Estimated by a model fitted to DFT

Formula, Method, Remark, Result
monoclinic zirconium tritelluride (001)/orthorhombic silicon disulfide (010), ML-r²SCAN+rVV10, this method failed a lab check: work of separation, work of separation (WoS) 0.2 J/m^2
hexagonal SrAgP(10-10)/cubic zinc gallate (110), ML-r²SCAN+rVV10, -, work of separation (WoS) 0.98 J/m^2
cubic dititanium carbide (100)/tetragonal germanium dioxide (100), ML-r²SCAN+rVV10, this method failed a lab check: work of separation, work of separation (WoS) 3.1 J/m^2
tetragonal ditantalum silicide (211)/tetragonal titanium trialuminide (001), ML-r²SCAN+rVV10, -, work of separation (WoS) 3.83 J/m^2
cubic barium sulfide (100)/tetragonal Sr4As2O(101), ML-r²SCAN+rVV10, -, work of separation (WoS) 0.75 J/m^2
orthorhombic Nb2B3(010)/cubic triiron silicide (111), ML-r²SCAN+rVV10, -, work of separation (WoS) 5.12 J/m^2
cubic terbium arsenide (100)/tetragonal silver gallium selenide (110), ML-r²SCAN+rVV10, this method failed a lab check: work of separation, work of separation (WoS) 0.66 J/m^2
cubic LaMg(100)/cubic strontium sulfide (100), ML-r²SCAN+rVV10, this method failed a lab check: work of separation, work of separation (WoS) 0.68 J/m^2
cubic niobium-tin(111)/cubic PrMg(100), ML-r²SCAN+rVV10, -, work of separation (WoS) 2.58 J/m^2
tetragonal Zr3Te(110)/cubic sodium(110), ML-r²SCAN+rVV10, -, work of separation (WoS) 1.14 J/m^2
cubic hafnium carbide (100)/cubic lithium antimonide (100), ML-r²SCAN+rVV10, this method failed a lab check: work of separation, work of separation (WoS) 1.13 J/m^2
cubic TmMg(110)/cubic copper(100), ML-r²SCAN+rVV10, -, work of separation (WoS) 3.02 J/m^2
tantalum(110) in contact with Sn-ended orthorhombic perovskite-type strontium stannate (010), ML-r²SCAN+rVV10, this method failed a lab check: a work of adhesion's change between two substrates, interfacial cleavage energy 3.89 J/m^2
cubic thorium monophosphide (100)/cubic palladium diarsenide (100), ML-r²SCAN+rVV10, -, work of separation (WoS) 1.79 J/m^2
orthorhombic Cu2SnTe3(101)/titanium disilicide (001) [Fddd], ML-r²SCAN+rVV10, -, work of separation (WoS) 1.6 J/m^2
cubic BaMoO3(100)/cubic indium monotelluride (100), ML-r²SCAN+rVV10, -, work of separation (WoS) 1.04 J/m^2